Surrogate-model predictions

We ran estimated r2SCAN+rVV10 on Mo3Ga(110) grown on CuTe(001) and found that its work of separation per unit area is 2 J m⁻².